Yb$_3$Si$_5$–zinc oxide (0001) interface / ML-r²SCAN / interface energy: -3.4 J/m²